Approximate values: calculated results with some random noise added.

In approximate DFT-HSE06, the segregation energy (from the interior of Ge) associated with the GaAs/Ge(110) interface containing Cl interstitials (1.46 x 10^14 cm^-2) is -0.37 eV.
For the segregation energy (from the interior of Ge) of Sb replacing Ge or Si at the interface between Ge and the Si(110) substrate (0.8 x 10^14 cm^-2), approximate DFT-r2SCAN yields 0.01 eV.
With the approximate DFT-HSE06 functional, the segregation energy (from the interior of Al0.25Ga0.75N) for interfacial B occupying Al or Ga lattice sites in the Al$_{0.25}$Ga$_{0.75}$N/GaN(0001) heterostructure (2.85 x 10^14 cm^-2) works out to about 0.0 eV.
With approximate DFT-r2SCAN, the segregation energy (from the interior of Si0.5Ge0.5) for As incorporated on Ge or Si sites at the boundary between the Si$_{0.5}$Ge$_{0.5}$ layer and the underlying Si(001) (1.69 x 10^14 cm^-2) (remark: the alloy is an ordered stand-in) is about -0.03 eV.
For Bi in place of Ge or Si at the interface of Si0.5Ge0.5 on Si(111) (1.95×10¹⁴ per cm²) (remark: the alloy is an ordered stand-in), approximate DFT-r2SCAN gives the segregation energy (from the interior of Si) as -0.02 eV.
Q: What is the approximate DFT-r2SCAN segregation energy (from the interior of In0.5Ga0.5P) for Sn replacing Al, Ga or In at the interface of In$_{0.5}$Al$_{0.5}$P grown on (001) In$_{0.5}$Ga$_{0.5}$P (0.78 x 10^14 cm^-2)? A: about 0.0 eV.
Result for B in place of Ge or Si at the interface of Si0.5Ge0.5 on Si(001) (1.69×10¹⁴ per cm²) (remark: the alloy is an ordered stand-in), approximate DFT-r2SCAN level, segregation energy (from the interior of Si0.5Ge0.5): about 0.1 eV.
For an interstitial fluorine atom at the interface of In$_{0.25}$Ga$_{0.75}$N grown on (0001)-oriented GaN (2.85 x 10^14 cm^-2), the segregation energy (from the interior of In0.25Ga0.75N) at the approximate DFT-r2SCAN level of theory is about 0.04 eV.
Modelling Tl replacing Ge or Si at the interface between Ge and the Si(001) substrate (0.84 x 10^14 cm^-2) with approximate DFT-r2SCAN, one finds that the segregation energy (from the interior of Ge) is 0.07 eV.
Approximate DFT-r2SCAN predicts the segregation energy (from the interior of Ge) for Cu in an interfacial interstitial site of the Ge-on-Si(001) heterostructure (1.69 x 10^14 cm^-2) (remark: another sort of site lies lower) to be about -0.53 eV.
In this work, the segregation energy (from the interior of In0.5Al0.5As) for an interstitial hydrogen atom at the interface of In$_{0.5}$Al$_{0.5}$As grown on (001)-oriented In$_{0.5}$Ga$_{0.5}$As (1.44 x 10^14 cm^-2) at the approximate DFT-HSE06 level is about -0.30 eV.
